Estimated by a model fitted to DFT

1. 3C-SiC (space group F-43m), Sr on Si's site next to interstitial F: ML-HSE06 binding energy (positive if they attract) (between neutral defects) 2.6 eV
2. 2H-MoS2 (space group P63/mmc), Ca on Mo's site next to Ta on Mo's site: estimated HSE06 binding energy (positive if they attract) (Fermi level at mid-gap) -0.51 eV
3. zinc-blende GaAs, Mo–Si complex (Mo_Ga–Si_Ga): estimated HSE06 binding energy (positive if they attract) (Fermi level at mid-gap) -0.03 eV
4. wurtzite GaN, Nb–Te complex (Nb_Ga–Te_N): ML-estimated HSE06 binding energy (positive if they attract) (Nb_Ga(0) + Te_N(+1) → Nb_Ga–Te_N(+1)) 0.61 eV
5. bixbyite In2O3 (space group Ia-3, cubic), Li–F complex (Li_In–F_i): ML-predicted HSE06 (remark: shallow levels aren't counted) transition level below conduction band (0/-1) 1.47 eV
6. rhombohedral LaAlO3, As_i migration, +5 charge state: ML-r²SCAN migration barrier 2.74 eV
7. hexagonal La2O3, Fe–Li complex (Fe_La–Li_i): ML-predicted HSE06 binding energy (positive if they attract) (Fe_La(-2) + Li_i(+1) → Fe_La–Li_i(-1)) 0.81 eV
8. monoclinic HfO2, S_i migration, neutral: surrogate r²SCAN migration barrier 1.85 eV
9. diamond cubic Si (space group Fd-3m), interstitial Li next to interstitial Ni: ML-HSE06 binding energy (positive if they attract) (between neutral defects) 0.08 eV
10. C (space group Fd-3m), W migration by the vacancy mechanism, diamond-cubic, on C's site, paired with a vacancy of C, charge -2: surrogate r²SCAN migration barrier 7.82 eV
11. tetragonal SrTiO3 (space group I4/mcm, tetragonal), Mg–S complex (Mg_Ti–S_O): ML-HSE06 (remark: shallow levels aren't counted) transition level below conduction band (+6/+4) 2.63 eV
12. WSe2 (space group P63/mmc), As migration by the interstitial mechanism, bulk 2H, charge +1: surrogate r²SCAN migration barrier 0.97 eV